Estimates, from a fitted model

Columns: ML-estimated phonon thermal conductivity [W/(m K)]; ML-estimated rigidity [GPa]; ML-estimated Debye temperature [K]; ML-estimated highest phonon frequency ω_max [cm⁻¹]; ML-estimated average atomic volume [Å^3]
Bi6 Nb3 S13 Si1: 0.60 20.2 197 520 24
AgK2NbTe4: 0.493 6.5 126 250 35
Nb0.0243Ta0.7857CoSb: 2.96 74 328 290 17.7
P1 Si2 Ta1: 18.3 104 488 480 15.4
Ag2 Si1 Te4 Zn1: 0.72 16.8 179 350 29
ZnP (Pnma): 3.45 49.2 381 380 17.5
Ca4 O16 Ru1 Sb4: 3.48 56 458 800 12.7
bismuth phosphide (BiP): 3.56 22.7 184 280 26
Si3Ru: 8.9 98 553 450 14.0
Ba5 S12 Zr3: 1.39 30.0 281 390 27
Gd2CeNb0.04Ga7.96: 2.94 47.0 274 250 20
Ba2 In1 La1 Rh2 Se8: 1.14 24.1 207 250 26
As1 Bi1 Ni1: 3.96 36.0 224 260 19.3
As6 Ni1 Zn1: 4.04 41.6 311 280 19.4
As2 Mn1 Ni2: 3.90 40.1 270 290 14.3
tetragonal Nb0.94Os0.06As (#109): 19.8 93 437 290 17.3
Ce1 Fe2 Si2: 8.3 68 398 410 16.1
V0.7Nb0.3Se2: 3.93 20.8 216 320 20
Ca3 Cr1 Li3 Sb4: 1.46 26.1 252 350 24
Au1 Fe1 Lu1: 4.74 45.9 221 220 18.1
Pb0.995In0.005S: 1.96 29.5 187 65 26
As2 Be1 Sn1: 17.1 43.4 347 550 22
Mg3Sb1.5Bi0.49Te0.0095S0.0005: 0.79 14.9 207 250 27
Cr1 Ge1 S3: 6.2 25.1 293 440 19.5
Ag0.89InZn0.11Se2: 0.413 14.7 173 220 27
As3 Cd2 K2: 0.79 16.3 199 210 28
tetragonal C2 Mg1 Ta5 (#140): 22.8 113 342 670 14.6
Ba5In2Sb6: 0.72 19.1 177 160 37
Ag4 In2 Mg4 Se9: 0.79 15.4 194 310 26